Predictions of a model fitted to DFT.

amorphous SiO2/HfO2 interface modified by an oxide layer of 50 at.% Tb and 50 at.% Sc on a cation basis by ML-r²SCAN (remark: a learned potential made the glass; this method failed a lab check; the HfO2 is largely crystalline) => threshold voltage shift -0.286 V
Ru4Cu2SnB in P4/mmm, (112) surface by ML-r2SCAN+rVV10 => work function 4.84 eV
LaCuSb in P63/mmc by ML-r²SCAN => shear modulus G 46.0 GPa
CaCd2ZnF8 in Cmmm, #65 by ML-r²SCAN => shear modulus G 25.8 GPa
B2SeTe2 in C2, #5 by ML-r2SCAN+rVV10 => predicted band gap 1.19 eV
87SiO2·8.5B2O3·4.5Na2O glass by ML-r²SCAN (remark: a learned potential made the glass) => low-frequency dielectric constant 4.18
amorphous Hf63B24P13 oxide by ML-r2SCAN with HSE06's shift (remark: a learned potential made the glass; this method failed a lab check) => predicted optical band gap (Tauc) 5.81 eV
gallium(010)/graphite-structured carbon(0001) interface by ML-r2SCAN+rVV10 (remark: this method failed a lab check) => work of separation 0.33 J/m2
Sn15In8Se77 glass by ML-r2SCAN+rVV10 (remark: a learned potential made the glass) => mass per unit volume 4.87 g cm⁻³
TeF6 in Pnma by ML-HSE => predicted band gap 7.04 eV
Mg2ScO2(BO3) in Pbam, (201) surface by ML-r2SCAN+U => ionization potential (IP) 5.83 eV
NaCaMgY2SbTe4 in P-1, #2 by ML-HSE => predicted band gap 1.37 eV
monolayer antimony telluride/silver(100) by ML-r2SCAN+rVV10 => rigid work of separation 0.85 J/m2
Pd5InSb in P4/mmm, #123 by ML-r²SCAN => heat of formation -0.51 eV/atom
CaTi3As4O12 in C2/m, #12 by ML-r2SCAN+U => predicted band gap 1.35 eV
CeTa2VO8 in C2/m by ML-r2SCAN+U => hole eff. mass 21.2 m0
AlCdAgTe2S in I-42m, #121 by ML-r2SCAN+rVV10 (remark: without LO-TO splitting) => maximum zone-center phonon frequency (no LO-TO splitting) 419 cm^-1
crystalline Sr3NbN4 gate on amorphous alumina by ML-r²SCAN (remark: a learned potential made the glass) => unrelaxed work of adhesion 2.55 J/m2
amorphous Sc0.8Ga0.2O1.29N0.14 on a gallium nitride substrate by ML-r2SCAN with hybrid band edges (remark: a learned potential made the glass; this method failed a lab check) => conduction-band edge of Sc0.8Ga0.2O1.29N0.14 above that of GaN 1.49 eV
PbHf0.25Ti0.75O3/LaGa0.25Sc0.75O3 heterojunction (substrate: SrTiO3(001)) by an ML model of a dielectric-dependent hybrid + SOC (remark: this method failed a lab check) => conduction-band edge of LaGa0.25Sc0.75O3 above that of PbHf0.25Ti0.75O3 2.97 eV
Na2Si2O5 in Aem2, #39 by ML-HSE => predicted band gap 6.24 eV
hafnium in contact with H-terminated diamond(111) by ML-r2SCAN with HSE06 band edges (remark: this method failed a lab check) => n-SBH 4.60 eV
Hf in P6_3/mmc, #194, single platinum impurity atom by ML-r²SCAN => E_sol relative to the pure solute element -0.97 eV
MgB in R-3m, #166 by ML-r²SCAN => room-temperature resistivity 6.0 μΩ-cm
Na3LiMg2Ge2O8 in Pca21, temperature: 300 by ML-r2SCAN+rVV10 => isotopically pure average lattice thermal conductivity at room temperature (r2SCAN, BTE) 3.8 W/(m K)
sodium sulfide (111) deposited on FeNi(001) by ML-r2SCAN+rVV10 (remark: this method failed a lab check) => work of separation 0.94 J/m2
SnP2O6 in Cc by ML-r2SCAN and HSE06 => high-frequency relative permittivity 2.84
MgSc2Al2CdSe8 in Pmn21, carriers: electrons by ML-HSE06 with spin-orbit coupling where it matters, over all directions => conduction-band effective mass 1.23 m0
Ba4Na6Mn9Pt2S14 in P-1 by ML-r2SCAN+rVV10 => hole eff. mass 4.8 m0
BaCoWO6 in C2, #5 by ML-r2SCAN+U => conduction-band effective mass 15.6 m0
RbK3Zn2Sn2 in Pm, #6, missing Sn atom (v(Sn)) by ML-r2SCAN with HSE06 band edges (remark: further charges may be stable) => (0/+) CTL above the VBM 0.57 eV
pentavanadium trisilicide in contact with aluminum arsenide (110) by ML-r²SCAN => interfacial energy 1.77 J/m2